Rough figures, taken from calculations and perturbed at random

approximate HSE06 hybrid DFT predicts that the V_N–Ca_Ga center in wurtzite GaN has a transition level below conduction band (+1/0) of 2.4 eV. approximate HSE06 hybrid DFT gives N on C's site next to N on C's site in 4H-SiC (P63mc) (remark: N_C–N_C(+1) may not be converged) a transition level below conduction band (+2/+1) of 0.43 eV. approximate HSE06 hybrid DFT gives the V_O–Mg_Hf center in monoclinic HfO2 (P21/c) a transition level below conduction band (-1/-2) of 0.58 eV. approximate HSE06 hybrid DFT predicts that the Sn_Ga–Cl_O center in monoclinic Ga2O3 (remark: at or just beyond a band edge in HSE06) has a transition level below conduction band (+2/0) of 0.48 eV. approximate HSE06 hybrid DFT gives Li on Al's site next to Y on Al's site in wurtzite AlN (P63mc) a transition level below conduction band (-1/-2) of 4.03 eV. approximate HSE06 hybrid DFT predicts that the H_i–La_Hf center in ordered Hf0.5Zr0.5O2 (Pc) (ordered mixed crystal) has a transition level below conduction band (+1/0) of 5.02 eV. approximate HSE06 hybrid DFT predicts that the N_O–Al_Ga center in GaInO4Zn (P2/m) (ordered mixed crystal) has a transition level below conduction band (0/-1) of 1.09 eV. approximate HSE06 hybrid DFT predicts that the N_O–Al_Sn center in rutile O2Sn (remark: Al_Sn–N_O(+3) has rearranged away from the named sites) has a transition level below conduction band (+3/-1) of 0.47 eV. approximate HSE06 hybrid DFT predicts that the V_In–Ga_In center in bixbyite In2O3 (Ia-3) has a transition level below conduction band (-1/-3) of 0.47 eV.